Machine-learning estimates, not calculations

cubic CaF2, Hf substituting for Ca next to Ca occupying one F site by ML-HSE06 => fixed-charge binding energy for Ca_F(-1) + Hf_Ca(-1) → Ca_F–Hf_Ca(-2) 1.4 eV
4H-SiC [P63mc], O_C substitutional defect adjacent to the F_C substitutional defect by ML-estimated HSE06 => fixed-charge binding energy (q = +5) -1.98 eV
zinc-blende AlAs [F-43m], complex of H at an interstitial site and C at an interstitial site at nearest-neighbour separation by estimated HSE06 => binding energy of the neutral pair 2.03 eV
polar orthorhombic HfO2, La in place of one Hf atom next to an extra, interstitial Cu atom by ML-predicted HSE06 => binding energy of the -2 complex 0.35 eV
silicon, Pd on Si's site next to interstitial Cu by ML-predicted HSE06 => binding energy (positive if they attract) (Pd_Si(-1) + Cu_i(+1) → Pd_Si–Cu_i(0)) 0.87 eV
β-Ga2O3 [C2/m], carbon on the gallium site next to a nitrogen atom occupying an oxygen site by ML-HSE06 => complex binding energy with E_F at the host's own trapped hole's level 0.82 eV
monoclinic ZrO2 [P21/c], Sr_Zr-Cr_i pair by ML-estimated HSE06 => fixed-charge binding energy for Sr_Zr(-2) + Cr_i(+1) → Sr_Zr–Cr_i(-1) 0.77 eV
cubic Sc2O3, Al substituting for Sc and Na occupying one Sc site side by side by ML-estimated HSE06 => reaction energy gain for Al_Sc(0) + Na_Sc(-2) → Al_Sc–Na_Sc(-2) 0.27 eV
wurtzite GaN, C_N-O_i complex by ML-predicted HSE06 => binding energy (positive if they attract) (between neutral defects) 1.3 eV
low quartz (silica), nitrogen-for-oxygen substitution complexed with the vanadium interstitial by estimated HSE06 => binding energy of the complex (positive if bound) for neutral defects 3.9 eV
α-Al2O3, boron on the aluminum site paired with an aluminum vacancy by ML-estimated HSE06 => binding energy (Fermi level at the conduction band's bottom) -0.94 eV
β-Si3N4, As substituting for Si next to Zn replacing a Si atom by estimated HSE06 => reaction energy gain for As_Si(+1) + Zn_Si(0) → As_Si–Zn_Si(+1) 0.34 eV